Estimated by a model fitted to DFT

estimated r²SCAN+rVV10 run on P4/mmm CoPt(001) on P6/mmm BaAg5(10-10) finished: work of separation = 2.66 J/m²
estimated r²SCAN+rVV10 run on trigonal Sm2O2S(01-11)/orthorhombic GeF2(100) interface finished: work of separation = 0.75 J/m²
estimated r²SCAN+rVV10 run on orthorhombic HfSi2(001)/cubic ThN(111) interface finished: work of separation = 2.78 J/m²
estimated r²SCAN+rVV10 run on Ta(110) on Mo2N(101) (anti-anatase structure) (remark: this method has passed no lab check, and failed one on pairs that react) finished: work of separation = 4.94 J/m²